At the ML-r2SCAN+rVV10 level, the Bi(0001)–B-terminated CuAl2-type Mo$_2$B(001) interface (remark: this method failed a lab check) shows a W$_{sep}$ of 1.14 J m-2.
According to ML-r2SCAN+rVV10, the TiN(001)–monoclinic tungsten trioxide-type WO$_3$(010) interface (remark: this method failed a lab check) has a W$_{sep}$ of 1.32 J m-2.
At the ML-r2SCAN+rVV10 level, Ti(0001) on BeO(10−10) (wurtzite structure) (remark: this method failed a lab check) shows a W$_{sep}$ of 1.44 J m-2.
At the ML-r2SCAN+rVV10 level, the Pd(001)–MnP-type NiGe(011) interface (remark: this method failed a lab check) shows a W$_{sep}$ of 3.39 J m-2.
At the ML-r2SCAN+rVV10 level, the Sn(100)–wolframite-type InTaO$_4$(−111) interface (remark: this method failed a lab check) shows a W$_{sep}$ of 0.64 J m-2.
According to ML-r2SCAN+rVV10, the W(110)–trigonal boria-type B$_2$O$_3$(01−11) interface (remark: this method failed a lab check) has a W$_{sep}$ of 0.69 J m-2.
At the ML-r2SCAN+rVV10 level, the W(110)–zircon-type YVO$_4$(100) interface (remark: this method failed a lab check) shows a W$_{sep}$ of 1.44 J m-2.
At the ML-r2SCAN+rVV10 level, NiAl(110) on MoN(10−10) (δ-MoN structure) (remark: this method failed a lab check) shows a W$_{sep}$ of 2.35 J m-2.
According to ML-r2SCAN+rVV10, Ca(111) on ZnF2(110) (rutile structure) (remark: this method failed a lab check) has a W$_{sep}$ of 2.30 J m-2.
At the ML-r2SCAN+rVV10 level, Ta(110) on SnO2(101) (rutile structure) (remark: this method failed a lab check) shows a W$_{sep}$ of 4.58 J m-2.
At the ML-r2SCAN+rVV10 level, the Cu$_3$Au(111)–wolframite-type InTaO$_4$(010) interface (remark: this method failed a lab check) shows a W$_{sep}$ of 1.20 J m-2.
At the ML-r2SCAN+rVV10 level, Ba(110) on K-ended KMgF3(001) (cubic perovskite structure) (remark: this method failed a lab check) shows a W$_{sep}$ of 0.26 J m-2.
According to ML-r2SCAN+rVV10, the Pd(001)–Ta-terminated TaN(0001) (tungsten carbide type) interface (remark: this method failed a lab check) has a W$_{sep}$ of 5.90 J m-2.
According to ML-r2SCAN+rVV10, the Pb(001)–δ-MoN-type MoN(0001) interface (remark: this method failed a lab check) has a W$_{sep}$ of 1.34 J m-2.
At the ML-r2SCAN+rVV10 level, the Pb(001)–scheelite-type SrMoO$_4$(001) interface (remark: this method failed a lab check) shows a W$_{sep}$ of 0.31 J m-2.
According to ML-r2SCAN+rVV10, the CoAl(110)–rock salt-type VN(110) interface (remark: this method failed a lab check) has a W$_{sep}$ of 3.41 J m-2.
According to ML-r2SCAN+rVV10, RuAl(110) on TaSi2(0001) (C40 structure) (remark: this method failed a lab check) has a W$_{sep}$ of 4.71 J m-2.
According to ML-r2SCAN+rVV10, the Cu(111)–TiO$_2$(100) (rutile type) interface (remark: this method failed a lab check) has a W$_{sep}$ of 0.72 J m-2.
At the ML-r2SCAN+rVV10 level, the CuPd(110)–paratellurite-type TeO$_2$(100) interface (remark: this method failed a lab check) shows a W$_{sep}$ of 0.79 J m-2.
According to ML-r2SCAN+rVV10, Ag(001) on SrSnO3(001) (orthorhombic perovskite structure) (remark: this method failed a lab check) has a W$_{sep}$ of 1.08 J m-2.
According to ML-r2SCAN+rVV10, the Pd(001)–B-terminated aluminium diboride-type TiB$_2$(0001) interface (remark: this method failed a lab check) has a W$_{sep}$ of 4.69 J m-2.
According to ML-r2SCAN+rVV10, the RuAl(110)–MnP-type NiGe(210) interface (remark: this method failed a lab check) has a W$_{sep}$ of 3.04 J m-2.
At the ML-r2SCAN+rVV10 level, the RuAl(110)–TaN-terminated TaN(11−21) (ε-TaN type) interface (remark: this method failed a lab check) shows a W$_{sep}$ of 3.46 J m-2.
At the ML-r2SCAN+rVV10 level, the Pt$_3$Sn(111)–ζ-Fe2N-type Mo$_2$C(101) interface (remark: this method failed a lab check) shows a W$_{sep}$ of 3.57 J m-2.